{"compound": "BiRh4Te7", "space_group": "#146", "system": "(01-12) surface plane", "method": "ML-RPBE", "CH3 adsorption energy (RPBE) [eV]": 1.01}
{"compound": "Mn2Ni2MoO7", "space_group": "Imma", "system": "(101) surface", "method": "ML-RPBE", "RPBE-calculated hydrogen adsorption energy ΔE_H* [eV]": -0.34}
{"compound": "RbCu4Ga4", "space_group": "#97", "system": "(100) surface plane", "method": "ML-RPBE", "CH3 adsorption energy (RPBE) [eV]": 0.76}
{"compound": "Sr2Sn3O8", "space_group": "#186", "system": "(10-10) surface plane", "method": "an ML model of the study of adsorption in HSE06+D4 (starting from r²SCAN's structures)", "ΔE_H* (HSE06+D4) [eV]": -0.35}
{"compound": "AgMn3Pd(PO4)3", "space_group": "C2/c", "system": "(010) surface", "method": "ML-BEEF-vdW, on RPBE's structures", "ΔE_ads of F* (DFT, BEEF-vdW) [eV]": -0.19}
{"compound": "GaBi", "space_group": "#216", "system": "(110) surface plane", "method": "ML-RPBE", "CO adsorption energy (RPBE) [eV]": -0.10}
{"compound": "Mg6Sn2N", "space_group": "#164", "system": "(0001) surface plane", "method": "ML-RPBE", "RPBE-calculated oxygen adsorption energy ΔE_O* [eV]": -1.45}
{"compound": "MgHfAs", "space_group": "#139", "system": "(001) surface plane", "method": "ML-RPBE", "RPBE-calculated carbon adsorption energy ΔE_C* [eV]": 3.57}
{"compound": "WIr", "space_group": "Pmma", "system": "(100) surface", "method": "an ML model of the study of adsorption in HSE06 (starting from r²SCAN's structures)", "HSE06 adsorption energy of CO [eV]": -2.18}
{"compound": "Hf2GaAs", "space_group": "#63", "system": "(010) surface plane", "method": "ML-DFT (r2SCAN)", "E_ads(F) from r2SCAN [eV]": -1.68}
{"compound": "LaBiSe", "space_group": "P4/nmm", "system": "(102) surface", "method": "ML-RPBE", "RPBE-calculated nitrogen adsorption energy ΔE_N* [eV]": 1.14}
{"compound": "Am6C", "space_group": "P-31m", "system": "(2-1-11) surface", "method": "ML-RPBE", "OH adsorption energy (RPBE) [eV]": -1.82}
{"compound": "Zr2N", "space_group": "P42/mnm", "system": "(110) surface", "method": "ML-BEEF-vdW, on RPBE's structures", "ΔE_ads of H* (DFT, BEEF-vdW) [eV]": -1.06}
{"compound": "ZrCo2", "space_group": "P63/mmc", "system": "(10-10) surface", "method": "ML-RPBE", "RPBE-calculated hydrogen adsorption energy ΔE_H* [eV]": -0.81}
{"compound": "Ni3Sb8", "space_group": "#148", "system": "(10-10) surface plane", "method": "ML-RPBE", "RPBE-calculated hydrogen adsorption energy ΔE_H* [eV]": 0.17}
{"compound": "MgPd12", "space_group": "#139", "system": "(101) surface plane", "method": "ML-RPBE", "OH adsorption energy (RPBE) [eV]": 0.34}
{"compound": "Rb4HfTi2B4O14", "space_group": "#1", "system": "(001) surface plane", "method": "an ML model of the study of adsorption in HSE06+D4 (starting from r²SCAN's structures)", "ΔE_H* (HSE06+D4) [eV]": 0.68}
{"compound": "La2Te3", "space_group": "#70", "system": "(111) surface plane", "method": "an ML model of the study of adsorption in HSE06 (starting from r²SCAN+rVV10's structures)", "HSE06 adsorption energy of CO [eV]": -0.40}
{"compound": "Nb5Sn3O", "space_group": "#193", "system": "(10-10) surface plane", "method": "ML-BEEF-vdW, on RPBE's structures", "E_ads of CO (BEEF-vdW) [eV]": -1.92}
{"compound": "MnPt4Cu3", "space_group": "#123", "system": "(104) surface plane", "method": "ML-RPBE", "RPBE-calculated oxygen adsorption energy ΔE_O* [eV]": 0.69}
{"compound": "TaRh6Al5", "space_group": "#65", "system": "(010) surface plane", "method": "ML-DFT (r2SCAN)", "ΔE_NH3* (r2SCAN) [eV]": -1.10}
{"compound": "SrSc2Pt3", "space_group": "P4/mmm", "system": "(001) surface", "method": "ML-RPBE", "RPBE-calculated nitrogen adsorption energy ΔE_N* [eV]": 0.37}
{"compound": "CaPtSb", "space_group": "#187", "system": "(10-11) surface plane", "method": "ML-BEEF-vdW, on RPBE's structures", "E_ads of CO (BEEF-vdW) [eV]": -1.19}
{"compound": "Ca5GeO5", "space_group": "#12", "system": "(010) surface plane", "method": "an ML model of the study of adsorption in HSE06 (starting from r²SCAN+rVV10's structures)", "energy of sulfur adsorption with the Heyd–Scuseria–Ernzerhof (HSE06) functional [eV]": -1.80}